ML-r²SCAN+rVV10 predicts that amorphous Ge43Se26Te21S10 (remark: a learned potential made the glass) has a mass density of 4.73 g/cc.
ML-r²SCAN+rVV10 predicts that glassy Te-As-Ge-Mg (20 at.% As, 19 at.% Ge and 8 at.% Mg, balance Te) (remark: a learned potential made the glass) has a mass density of 5.19 g/cc.
ML-DFT-r2SCAN gives non-crystalline Fe-Co-Ta-B (21 at.% Co, 8 at.% Ta and 5 at.% B, balance Fe) (remark: a learned potential made the glass) a mass density of 8.96 g/cc.
ML-r²SCAN+rVV10 gives glassy indium phosphorus oxide (In0.57P0.43O1.93) (remark: a learned potential made the glass) a mass density of 4.91 g/cc.
ML-DFT-r2SCAN predicts that non-crystalline Fe-B-Sc (10 at.% B and 4 at.% Sc, balance Fe) (remark: a learned potential made the glass) has a mass density of 7.21 g/cc.
ML-r²SCAN+rVV10 gives amorphous Zr8Se73Te19 (remark: a learned potential made the glass) a mass density of 4.69 g/cc.
ML-DFT-r2SCAN predicts that glassy Si-N-Zn (13 at.% N and 13 at.% Zn, balance Si) (remark: a learned potential made the glass) has a mass density of 3.66 g/cc.
ML-r²SCAN+rVV10 gives amorphous Sc57Te43 oxynitride with 5% N (remark: a learned potential made the glass) a mass density of 4.66 g/cc.